Read every value below as a machine-learned estimate of what the stated method would give, not as a calculation or measurement. Some random noise has been added.

For the Pd_Ge substitutional defect immediately neighbouring La on the Si sublattice in SiGe, ordered as zinc blende (the real alloy is random), the binding energy (energy released when two neutral defects form a neutral pair) expected from ML-HSE06 is 1.6 eV.
Note on a single Fe interstitial immediately neighbouring a substitutional Cl atom in silicon (remark: all defects neutral): pair binding energy with ML-HSE06 is about 2.0 eV.
Method: ML-HSE06; property: defect-pair binding energy (all species neutral, positive for attraction); structure: the 1NN complex of Al substituting for Ge with Sr on the Si sublattice in SiGe, ordered as zinc blende (the real alloy is random); value: 0.8 eV.
The entry for a vacancy whose nearest neighbours include one P and one Al in silicon records the ML-HSE06 total complex binding energy (summed formation energies of the neutral constituents minus that of the neutral cluster) as 3.4 eV.
When an interstitial Cl atom and one Cl atom in an interstitial position in adjacent positions in the Si lattice is treated with ML-HSE06, the pair binding strength (energy by which the neutral pair lies below its separate neutral constituents) is 0.6 eV.
Question: For Ge containing Ni at an interstitial site attached to a vacant site bordered by two In in substitutional positions, what is the interstitial trapping energy (energy before capture minus energy after, neutral charge states throughout) in ML-HSE06? Answer: about 2.15 eV.
For the vacancy-centred Al2V cluster in Ge (Fd-3m) with an extra Ta atom between lattice sites attached, the incremental binding energy (separate cluster and interstitial minus the combined complex, all neutral) at the ML-HSE06 level of theory is 2.5 eV.
